Machine-learning estimates, not calculations

| Formula | Functional | Remark | Result |
|---|---|---|---|
| Fd-3m LaPt2(111)/Pm-3m PrMg(110) junction | ML-r²SCAN+rVV10 | - | ideal work of separation (W_sep) 2.2 J/m² |
| Fm-3m Ag(110)/Cmcm Nb2B3(010) junction | ML-r²SCAN+rVV10 | - | ideal work of separation (W_sep) 2.6 J/m² |
| P63/mmc Re(10-10) on I-42d CdGeAs2(110) | ML-r²SCAN+rVV10 | this method failed a lab check: work of separation | ideal work of separation (W_sep) 2.8 J/m² |
| Pnma NiGe(101)/Fm-3m ZrO2(110) junction | ML-r²SCAN+rVV10 | this method failed a lab check: work of separation | ideal work of separation (W_sep) 1.4 J/m² |
| P-3m1 Mg3Sb2(0001)/F-43m AlAs(111)A junction | ML-r²SCAN+rVV10 | - | ideal work of separation (W_sep) 1.1 J/m² |
| Sn(100) on BeAl2O4(101) (olivine structure) | ML-r²SCAN+rVV10 | this method failed a lab check: a work of adhesion's change between two substrates | separation work 0.6 J/m² |
| P63/mmc Nb2AlC(0001) on C2/m CoGe(001) | ML-r²SCAN+rVV10 | - | ideal work of separation (W_sep) 4.6 J/m² |
| P6_3/mmc Mo2GaC(10-12)/Cmcm TaB(010) junction | ML-r²SCAN+rVV10 | - | ideal work of separation (W_sep) 4.5 J/m² |
| Fm-3m Cu(100)/Pm-3m HfRu(110) junction | ML-r²SCAN+rVV10 | - | ideal work of separation (W_sep) 3.7 J/m² |
| P4_2/mnm RuO2(101)/I4/mmm MoSi2(001) junction | ML-r²SCAN+rVV10 | - | ideal work of separation (W_sep) 3.1 J/m² |
| I4/mcm TiSb2(101)/Cmc2_1 Bi2SiO5(100) junction | ML-r²SCAN+rVV10 | this method failed a lab check: work of separation | ideal work of separation (W_sep) 1.7 J/m² |
| P6_3/mmc Sr(10-11)/Cmcm CrB(111) junction | ML-r²SCAN+rVV10 | - | ideal work of separation (W_sep) 2.4 J/m² |
| Fm-3m NiSi2(111)/P6_3/mcm Hf5Ge3(0001) junction | ML-r²SCAN+rVV10 | - | ideal work of separation (W_sep) 3.1 J/m² |
| R-3m Bi(01-12)/P4_2/m PdS(110) junction | ML-r²SCAN+rVV10 | this method failed a lab check: work of separation | ideal work of separation (W_sep) 1 J/m² |
| P63/mmc Zr(0001) on Fm-3m Co2FeAl(110) | ML-r²SCAN+rVV10 | - | ideal work of separation (W_sep) 4.2 J/m² |
| P4/mmm MnPd(101) on R-3m PtTe(0001) | ML-r²SCAN+rVV10 | - | ideal work of separation (W_sep) 1.5 J/m² |
| Pm-3m PrCd(100)/P-43m Cu3NbSe4(100) junction | ML-r²SCAN+rVV10 | this method failed a lab check: work of separation | ideal work of separation (W_sep) 2.1 J/m² |
| Pm-3m HfIr3(111)/P6_3/mmc Na3Sb(10-10) junction | ML-r²SCAN+rVV10 | this method failed a lab check: work of separation | ideal work of separation (W_sep) 1.3 J/m² |
| F-43m TiNiSn(110) on Pm-3m SrMnO3(110) | ML-r²SCAN+rVV10 | - | ideal work of separation (W_sep) 2.8 J/m² |
| Pm-3m AuZn(100)/Im-3m Mo(111) junction | ML-r²SCAN+rVV10 | - | ideal work of separation (W_sep) 3.7 J/m² |
| I4/mcm W5Si3(110)/P6_3/mmc Lu(0001) junction | ML-r²SCAN+rVV10 | - | ideal work of separation (W_sep) 3.8 J/m² |
| Fd-3m NdMg2(111) on I41/a CaMoO4(101) | ML-r²SCAN+rVV10 | this method failed a lab check: work of separation | ideal work of separation (W_sep) 1.3 J/m² |
| Fm-3m TiC(100)/Pnma CaSc2O4(001) junction | ML-r²SCAN+rVV10 | this method failed a lab check: work of separation | ideal work of separation (W_sep) 1.6 J/m² |
| R-3c Zr3O(10-11) on Pm-3m NdCd(110) | ML-r²SCAN+rVV10 | - | ideal work of separation (W_sep) 2.5 J/m² |
| Im-3m Nb(111)/F-43m CdTe(111)B junction | ML-r²SCAN+rVV10 | this method failed a lab check: work of separation | ideal work of separation (W_sep) 2.4 J/m² |
| Fddd TiGe2(010)/F-43m InP(110) junction | ML-r²SCAN+rVV10 | this method failed a lab check: work of separation | ideal work of separation (W_sep) 1.2 J/m² |
| Fm-3m CoSi2(110) on P-3m1 Ta2C(0001) | ML-r²SCAN+rVV10 | - | ideal work of separation (W_sep) 4.9 J/m² |
| I4/mmm La2O2Te(102)/R-3m GeSb2Te4(0001) junction | ML-r²SCAN+rVV10 | - | ideal work of separation (W_sep) 0.4 J/m² |
| Pm-3m ZrRu(100) on Pnma SrZrO3(010) | ML-r²SCAN+rVV10 | this method failed a lab check: work of separation | ideal work of separation (W_sep) 1.9 J/m² |
| Im-3m W(111) on I41/a BaMoO4(001) | ML-r²SCAN+rVV10 | this method failed a lab check: work of separation | ideal work of separation (W_sep) 2 J/m² |
| Pm-3m TiRe(100)/Pm-3m YAg(111) junction | ML-r²SCAN+rVV10 | - | ideal work of separation (W_sep) 3.7 J/m² |
| I4/mmm Rb2HgO2(101)/Immm K2PtS2(001) junction | ML-r²SCAN+rVV10 | - | ideal work of separation (W_sep) 0.6 J/m² |